Surrogate-model predictions

ML-r²SCAN+rVV10 predicts that tetragonal Ta2Se (001) with a tetragonal Pd4S (100) overlayer has a work of separation (WoS) of 1.37 J/m². ML-r²SCAN+rVV10 gives cubic BaF2 (111) with an orthorhombic MgTe2O5 (001) overlayer a work of separation (WoS) of 0.21 J/m². ML-r²SCAN+rVV10 gives hexagonal YCuO2 (11-22) with a cubic LaP (100) overlayer a work of separation (WoS) of 1.63 J/m². ML-r²SCAN+rVV10 predicts that Cmcm CaAg(010) on P4/nmm LaCuOS(101) (remark: this method failed a lab check: work of separation) has a work of separation (WoS) of 1.17 J/m².